To the reader: each result here is what a machine-learned model estimates the named functional would give, not a calculation or measurement. Some random noise has been added.

For the relaxed work of separation (impurity left on the energetically preferred surface) for the Au(111)/C49-type TiSi2(010) stack with 0.56 ML of S between the layers (remark: this method has passed no lab check, and failed one on pairs that react), the surrogate r2SCAN+rVV10 value is 0.2 J/m2.
The surrogate HSE06 binding energy for In at a site normally held by Si and an interstitial Au atom in adjacent positions in the SiGe, ordered as zinc blende (the real alloy is random) lattice (remark: all defects neutral) is 0.9 eV.
Q: What is the surrogate HSE06 defect binding energy (pair and separate parts all uncharged, positive means bound) for the nearest-neighbour configuration of Na occupying one Zr site and Co occupying one Zr site in ZrO2? A: 0.2 eV.
Within the surrogate r2SCAN+rVV10 approximation, the relaxed work of separation (cost per unit area of detaching the film, with the impurity on the more favourable face) for In(101) deposited over 13.3 atoms of Cr per square nanometre on MgB2(10-11) (aluminium diboride structure) (remark: this method has passed no lab check, and failed one on pairs that react) takes the value 3.1 J/m2.
Property: binding energy (separated minus paired, all defects neutral); system: an extra Sc atom between lattice sites immediately neighbouring substitutional Br on the Si site in SiGe, ordered as zinc blende (the real alloy is random); surrogate HSE06 value: about 2.48 eV.
With surrogate HSE06, the interstitial trapping energy for the defect in germanium made by adding a single Ag interstitial to a cluster of two P substituted next to a vacancy (remark: all defects neutral) is about 3.75 eV.
The table lists the surrogate HSE06 pair binding strength (energy by which the neutral pair lies below its separate neutral constituents) for a defect pair in SiGe with a single Nb interstitial next to Zr at a site normally held by Ge as 1.2 eV.
The entry for substitutional C on the Si site immediately neighbouring a single vanadium interstitial in SiGe (F-43m) records the surrogate HSE06 defect-pair binding energy (all species neutral, positive for attraction) as 0.6 eV.
With exchange and correlation described by surrogate r2SCAN+rVV10, the film-substrate work of separation (including relaxation, with the impurity remaining on the surface where it is more stable) for the Ta(110)/HfO2(-111) (baddeleyite structure) stack with 4.6 atoms of B per square nanometre between the layers (remark: this method failed a lab check: a work of adhesion's change between two substrates) is 1.97 J/m².
For a system consisting of the vacancy-dopant cluster Sb2C2V in germanium (remark: all defects neutral), the surrogate HSE06 total vacancy-dopant binding energy is 3.7 eV.
Entry for AlN (P63mc) with an empty Al lattice site sitting right next to Au occupying one Al site: surrogate HSE06 pair binding energy (energy of the isolated neutral defects minus that of the neutral pair) = 1.6 eV.
At the surrogate r2SCAN+rVV10 level, the film-substrate work of separation (including relaxation, with the impurity remaining on the surface where it is more stable) for rutile-type MgF2(101) covered first with 12.8 atoms of Zr per square nanometre and then with CuPd(110) (remark: this method failed a lab check: a work of adhesion's change between two substrates) is 1.2 J/m2.
The value we adopt for the surrogate r2SCAN solute segregation energy (energy with the dopant at its preferred interface site less that with it in the semiconductor) of the C_i defect at the buried interface of In (body-centred tetragonal)-covered SiGe(001) (remark: an idealized interface) is -2.2 eV.
For the separation energy per unit area (after relaxation, impurity kept on the side that minimizes the energy) for an interface holding a sheet density of 2.0e14 C atoms per cm² between Sb(0001) and CuAl2-type Ta2Si(101) (remark: this method has passed no lab check, and failed one on pairs that react), the surrogate r2SCAN+rVV10 value is 1.41 J/m².
When CuZn(110) on La2O3(0001) (A-type sesquioxide structure) with a sheet density of 9.6e14 O atoms per cm² trapped beneath the film (remark: this method failed a lab check: a work of adhesion's change between two substrates) is treated with surrogate r2SCAN+rVV10, the relaxed film-substrate work of separation is 1.1 J/m2.
For the nearest-neighbour pair of Cu on the Si sublattice and substitutional Y on the Si site in Si (remark: all defects neutral), the binding energy expected from surrogate HSE06 is 2.2 eV.
Density functional theory with surrogate r2SCAN+rVV10 puts the relaxed adhesion energy (work per area to split the interface, minimized over which surface keeps the impurity) for Pt(111) in contact with wurtzite-type ZnO(11-20) across an interface containing 9.2 atoms/nm² of Si (remark: this method failed a lab check: a work of adhesion's change between two substrates) at 2.38 J/m2.
